Estimated by a model fitted to DFT

crystal	functional	work of separation (WoS) [J/m2]
La$_2$BiO$_2$(103)/LaCd(100) interface	ML-predicted r2SCAN+rVV10	1.5